These notes report only estimates from a machine-learned model of what the named methods would give, not calculations or measurements. Some random noise has been added.

The ML-predicted DFT-r2SCAN functional places the segregation energy (dopant energy at the best interface site minus that inside the semiconductor) for N at a site normally held by Si at the plane of contact between Ti3Ir and Si (110) (remark: an idealized interface) at -1.9 eV.
Here the pair binding energy (energy released on pairing) for neutral pair from neutral constituents for a pair made of a substitutional Sc impurity at the Ti site and a substitutional La impurity at the Ti site (Sc_{Ti}–La_{Ti}) in anatase titanium(IV) oxide is given by ML-predicted DFT-HSE06 as 0.2 eV.
In this work, the complex binding energy (neutral defects, positive means attraction) for a Co substitutional adjacent to a vanadium interstitial in cubic diamond (carbon) at the ML-predicted DFT-HSE06 level is 4.65 eV.
Within the ML-predicted DFT-HSE06 approximation, the interstitial-to-cluster binding energy for the defect in elemental silicon-I made by adding N at an interstitial site to a cluster of three C substituted next to a vacancy (remark: all defects neutral) takes the value 1.8 eV.
Modelling the nearest-neighbour pair of an extra Mn atom on the monolayer and one Al atom adsorbed on the sheet in single-layer MoSe2 with ML-predicted DFT-HSE06, one finds that the pair binding energy (energy of the isolated neutral defects minus that of the neutral pair) is 1.7 eV.
According to ML-predicted r²SCAN+rVV10, the relaxed film-substrate work of separation for Tl (0001) deposited over Cl at 2.8 atoms per nm² on lithium niobate-type LiTaO3 (10-10) (remark: this method failed a lab check: a work of adhesion's change between two substrates) equals about 0.4 J/m2.
Density functional theory with ML-predicted DFT-HSE06 puts the binding energy (energy cost of separating the pair) for neutral pair from neutral constituents for Co on Ge's site next to interstitial S in zinc-blende SiGe (F-43m, an ordered alloy) at 1.3 eV.
The ML-predicted DFT-HSE06 result for the pair binding energy (neutral defects, isolated defects minus complex) of the F–Bi complex (F_i–Bi_Zr) in monoclinic zirconia is about 3.6 eV.
For a system consisting of a pair made of Re replacing Zn and the S interstitial in cubic zinc telluride, the ML-predicted DFT-HSE06 association energy (neutral pair from neutral constituents, positive if bound) is about 2.7 eV.
Turning to Ru at an interstitial site at the boundary between Si (110) and a film of W (remark: an idealized interface), the ML-predicted DFT-r2SCAN interface segregation energy amounts to -1.9 eV.
System: Al-terminated 211 MAX-type Ti2AlN (0001) covered first with 0.86 ML of Mg and then with In (101) (remark: this method has passed no lab check, and failed one on pairs that react); functional: ML-predicted r²SCAN+rVV10; work of separation (relaxed separated slabs minus the joined interface, per unit area, with the impurity on its preferred side): about 1.6 J/m2.
The ML-predicted DFT-r2SCAN dopant segregation energy (positive if the dopant prefers the semiconductor interior to every interface site) for P occupying one Si site at the interface of Si (111) with an overlayer of TiN (remark: an idealized interface) is -1.07 eV.
The ML-predicted DFT-HSE06 prediction for the sequential binding energy (energy with which the preformed neutral cluster holds one further neutral interstitial) of the complex formed when Nb at an interstitial site joins the vacancy-centred Ge3V cluster in Si-I is 2.8 eV.
